About these data: all values are estimated by a machine-learned model of the named method and are neither calculated nor measured. Some random noise has been added.

If ML-r2SCAN is used for substitutional Zn on the Ge site placed at the VGe2-on-Ge(110) interface (remark: an idealized interface), the resulting segregation energy (dopant energy at the best interface site minus that inside the semiconductor) is about -1.0 eV.
ML-HSE06 predicts the defect-defect binding energy for the Ta_i defect and an extra Nb atom between lattice sites on neighbouring sites in monoclinic ZrO2 (remark: all defects neutral) to be about 0.2 eV.
The ML-HSE06 neutral binding energy (referenced to the two isolated neutral defects, positive if pairing is favoured) for substitutional Re on the Hf site adjacent to Fe at a site normally held by Si in HfSiO4 is 1.5 eV.
The ML-r2SCAN interfacial segregation energy for a single Al interstitial located at the Si(001)/amorphous Al2Mg2O5 boundary (remark: an idealized interface; a learned potential made the glass) is -2.3 eV.
For a single Sc interstitial at the interface between Gd3Si5 (AlB2 type with ordered vacancies) and Si(110) (remark: an idealized interface), the interface segregation energy (lowest-energy interface site minus semiconductor bulk site) expected from ML-r2SCAN is about -3.56 eV.
ML-r2SCAN | an extra W atom between lattice sites located at the Si(001)/TiB boundary (remark: an idealized interface) | segregation energy (negative when the best interface site is more stable than a site inside the semiconductor) | about -2.4 eV
For one Sb atom in place of a host Si atom in the interfacial region of Pt/Si(111) (remark: an idealized interface), the solute segregation energy (energy with the dopant at its preferred interface site less that with it in the semiconductor) expected from ML-r2SCAN is -0.98 eV.
The predicted solute segregation energy (energy with the dopant at its preferred interface site less that with it in the semiconductor) for the Ru interstitial at the ZrGe2/Ge(001) interface (remark: an idealized interface), using ML-r2SCAN, is -3.2 eV.
The ML-r2SCAN prediction for the best-site segregation energy (interface minus semiconductor interior) of the amorphous Al2O3/Si3Ge(001) interface with an interstitial Ta atom (remark: an idealized interface; a learned potential made the glass) is about -1.9 eV.
For reference, the ML-r2SCAN film-substrate work of separation (including relaxation, with the impurity remaining on the surface where it is more stable) for the Os(0001)/δ-MoN-type MoN(10-10) stack with an amount of S equivalent to 0.85 ML between the layers (remark: not checked against measurements) is about 1.1 J/m².
For a single Cl interstitial at the plane of contact between Nb3Ge (A15) and Si(111) (remark: an idealized interface), we find the ML-r2SCAN segregation energy (minimum dopant energy over interface sites minus its energy within the semiconductor) to be -2.3 eV.
Checked the ML-r2SCAN work of adhesion (energy per area to part the interface into relaxed surfaces, leaving the impurity where the energy is lower) for K(110) on WSi2(001) (molybdenum disilicide structure) with 4.1 atoms of Si per square nanometre between them (remark: not checked against measurements) and got 1.2 J/m².
Q: What is the ML-HSE06 pairing energy (isolated neutral defects minus neutral pair, positive if bound) for As on the Ge sublattice adjacent to a single Hf interstitial in SiGe, ordered as zinc blende (the real alloy is random)? A: 0.3 eV.
Based on ML-r2SCAN+rVV10, the relaxed work of separation (cost per unit area of detaching the film, with the impurity on the more favourable face) for the W(110)/rock salt-type TiN(001) interface after the addition of 8.4 atoms/nm² of Zr (remark: this method has passed no lab check, and failed one on pairs that react) is estimated at 2.86 J/m².
